Estimates for ideal, clean interfaces

formula; method; work of separation [J m-2]
orthorhombic Y4C5(010)/tetragonal CuAl2(211); ML-estimated r2SCAN+rVV10; 2.64